These calculated values have been blurred a little, so none is exact

[approximate HSE06] wurtzite GaN, In on Ga's site next to P on N's site: ε(+2/+1) above the valence band maximum = 0.53 eV
[approximate HSE06] zinc-blende ZnS, vacant S site next to a vacancy on the Zn site: (0/-2) level measured from the valence band maximum = 2.5 eV
[approximate HSE06] α-quartz SiO2 (P3221), aluminum at a silicon site next to a Sn_Si substitution: 0/-1 level, VBM-referenced = 1.58 eV
[approximate HSE06] wurtzite AlN (P63mc), Mg at a site normally held by Al paired with Zn substituting for Al at nearest-neighbour distance: transition level for +1/0 relative to the VBM = -0.02 eV
[approximate HSE06] 4H-SiC, Mg on Si's site next to S on C's site (remark: at or just beyond a band edge in HSE06): transition level above valence band (+2/+1) = -0.65 eV
[approximate HSE06] HfO2 (Pca21), nearest-neighbor pair of substitutional La on the Hf sublattice and a F_O substitution: transition level above valence band (0/-2) = 5.55 eV
[approximate HSE06] CaF2 (Fm-3m), H_i interstitial beside lanthanum on the calcium site (remark: La_Ca–H_i(+2) is lower with its parts further apart): transition level for +2/0 relative to the VBM = 5.23 eV
[approximate HSE06] zircon (ZrSiO4), vacancy of O next to a vacancy of O: position of the -2/-3 level above the VBM = 6.44 eV